Rough figures, taken from calculations and perturbed at random.

With the approximate HSE06 functional, the complex binding energy for neutral pair from neutral constituents (positive = bound) for the silicon self-interstitial neighboring platinum at a substitutional site in diamond cubic Si (Fd$\bar{3}$m) (remark: Pt_Si–Si_i(0) has rearranged away from the named sites) works out to about 3.7 eV.
If approximate r2SCAN with HSE06 band edges is used for the InAlAs$_2$ (001)/PtSn$_2$ interface (remark: this method failed its lab check), the resulting p-SBH is 0.6 eV.
Approximate r2SCAN (Ansatz, relaxing) puts the mean segregation energy ΔE$_{seg}$ per point defect for a (20-21) grain boundary in Ru with O in hole 1 and B in hole 3 and O for its roomy atom at about -1.15 eV.
Density functional theory with approximate r2SCAN+rVV10 with HSE06 band edges puts the CBO (top layer − the bottom layer) for Sb2Te2Se on PtSe2 at about -0.74 eV.
At the approximate r2SCAN level, the segregation free energy at grain boundaries (ΔF$_{seg}$) for a solid solution of magnesium in palladium at a temperature of 650 K is about -0.29 eV.
The segregation energy E$_{seg}$ from the bulk that approximate r2SCAN (VASP, unrelaxed) assigns to Ga for Si in plane 4 (site 1, with 4 Si as neighbours) at a contact of amorphous Ti0.50Si0.50 on Si, sample 1 is -0.7 eV.
According to approximate HSE06, the complex binding energy for neutral pair from neutral constituents (positive = bound) for a zirconium vacancy neighboring a substitutional fluorine impurity at the oxygen site in monoclinic ordered Hf$_{0.5}$Zr$_{0.5}$O$_2$ (Pc, ordered alloy phase) (remark: the host may rearrange around F_O–v_Zr(0); F_O–v_Zr can rearrange into a lower defect; v_Zr(0) can rearrange into a lower defect; the host may rearrange around v_Zr(0); v_Zr can rearrange into a lower defect) equals about 4.31 eV.
With the approximate HSE06 functional, the complex binding energy for neutral pair from neutral constituents (positive = bound) for C on N's site next to a vacancy of N in wurtzite GaN (P63mc) works out to 2.58 eV.
Turning to H as an interstitial at the interface of Ge on Si0.25Ge0.75(001) (1.59×10¹⁴ per cm²) (remark: the alloy is an ordered stand-in), the approximate HSE06 interfacial segregation energy relative to bulk Si$_{0.25}$Ge$_{0.75}$ amounts to about 0.1 eV.
As for In substituting for Ge or Si at the Ge/Si(111) heterointerface (impurity sheet density 1.95×10¹⁴ cm⁻²), the segregation energy from bulk Ge with approximate r2SCAN comes out at 0.0 eV.
For gallium at a substitutional site neighboring gold at a substitutional site in diamond cubic Si (Fd$\bar{3}$m), the complex binding energy for (Au$_{Si}$–Ga$_{Si}$)$^{×}$ from Au$_{Si}^{•}$ + Ga$_{Si}$′ (positive = bound) at the approximate HSE06 level of theory is 1.23 eV.
In approximate r2SCAN, the 3D migration barrier associated with vacancy-assisted diffusion of substitutional boron on carbon sites in 3C-SiC (F$\bar{4}$3m, +1 charge state) is 5.83 eV.
In the case of monolayer BiTeBr stacked on monolayer Sb$_2$Te$_3$ (remark: unreliable, as it has next to no gap; this method failed a lab check: barrier for holes), the VBO (bottom layer − the top layer) from approximate r2SCAN+rVV10 with HSE06 band edges is about 2.1 eV.
At the approximate HSE06 level, the interfacial segregation energy relative to bulk Al$_{0.5}$Ga$_{0.5}$As for Mn replacing Al or Ga at the interface of Al$_{0.5}$Ga$_{0.5}$As grown on GaAs(001) (impurity sheet density 1.56×10¹⁴ cm⁻²) is 0.00 eV.
Using approximate r2SCAN, we find that the Q$_d$ for vacancy-assisted diffusion of substitutional ruthenium on rhodium sites in fcc Rh (Fm$\bar{3}$m) is 4.2 eV.
The approximate r2SCAN value of the 3D migration barrier for interstitial palladium diffusion in zinc-blende ZnSe (F$\bar{4}$3m, neutral) (remark: The lowest form's or the saddle's largest moves, in the smaller cell and then in HSE06, add up to over 0.8 Å, so HSE06's value is less sure) is about 0.17 eV.
The short answer is that the approximate HSE06+SOC VBO (first layer − the second layer) for the CdSSe (Se content 50%)/InAs heterojunction (substrate: CdS$_{0.625}$Te$_{0.375}$(110)) is about -1.08 eV.
Note that the approximate HSE06 migration energy along [0 0 1] for interstitial titanium diffusion in polar orthorhombic HfO$_2$ (Pca2$_1$, +2 charge state, unpaired electrons: 2) (remark: r2SCAN's barrier changed by +0.40 eV from the smaller supercell to the larger, so it may not be converged in the cell's size; If the spin changes on the way, to 0 unpaired electrons, the barrier in r2SCAN could be as low as 2.57 eV) is 3.03 eV.
